Surrogate-model predictions

Crystal  Symmetry  System  Method  Remark  Result
3C-SiC  -  nearest-neighbour configuration of a single Li interstitial and the S_C substitutional defect  ML-HSE06  shallow levels aren't counted  +3/+1 level, VBM-referenced 1.95 eV
wurtzite AlN  -  Hf at an Al site next to an extra, interstitial K atom  ML-estimated HSE06  shallow levels aren't counted  (+2/+1) level measured from the valence band maximum 4.15 eV
diamond (C)  -  complex of Li substituting for C and a C atom at an interstitial site  ML-predicted HSE06  shallow levels aren't counted  ε(0/-1) − E_V 3.01 eV
monoclinic ZrO2  -  N on O's site next to interstitial Zr  ML-predicted HSE06  shallow levels aren't counted  0/-1 level, VBM-referenced 4.73 eV
wurtzite GaN  -  1NN complex of the Be_Ga substitutional defect with a single As atom replacing Ga  ML-estimated HSE06  shallow levels aren't counted  transition level above valence band (+1/-1) 2.92 eV
monoclinic HfO2  P21/c  1NN complex of the C-on-O substitution with K at an interstitial site  ML-estimated HSE06  shallow levels aren't counted  location of ε(0/-1) above the valence band edge 2.77 eV